a-Ta₀.₆Zn₀.₄O₁.₆₃N₀.₁₈/SiGe by ML-r²SCAN with hybrid band edges (remark: a learned potential made the glass; this method failed a lab check) -> CBO (insulator − the semiconductor) 1.15 eV
amorphous Y2Sr2O5 on monolayer WSe2 by ML-r²SCAN with hybrid band edges (remark: a learned potential made the glass; this method failed a lab check) -> CBO (insulator − the semiconductor) 2.76 eV
a-DyLaO₃/SiGe by ML-r²SCAN with hybrid band edges, after melting in r²SCAN (remark: this method failed a lab check; 4f levels left out) -> CBO (insulator − the semiconductor) 2.05 eV
a-Hf₀.₇Ge₀.₃O₂/GaN by ML-r²SCAN with hybrid band edges (remark: a learned potential made the glass; this method failed a lab check) -> CBO (insulator − the semiconductor) 1.80 eV
a-Si₀.₇Zn₀.₃O₁.₇/Si by ML-r²SCAN with hybrid band edges (remark: a learned potential made the glass; this method failed a lab check) -> CBO (insulator − the semiconductor) 1.69 eV
a-Ti₀.₇P₀.₃O₂.₁₅/4H-SiC by ML-r²SCAN with hybrid band edges (remark: a learned potential made the glass; this method failed a lab check) -> CBO (insulator − the semiconductor) 0.35 eV
a-Hf₀.₈Mg₀.₂O₁.₁N₀.₄₇/Si by ML-r²SCAN with hybrid band edges (remark: a learned potential made the glass; this method failed a lab check) -> CBO (insulator − the semiconductor) 1.12 eV
a-Ti₀.₆Si₀.₄O₂/AlGaAs₂ by ML-r²SCAN with hybrid band edges (remark: a learned potential made the glass; this method failed a lab check) -> CBO (insulator − the semiconductor) 0.46 eV